Within an ML model of a learned potential, amorphous Si₁₂Sb₉Se₁₉S₆₀ (at.%) is found to have a density ρ of 2.74 g/cc.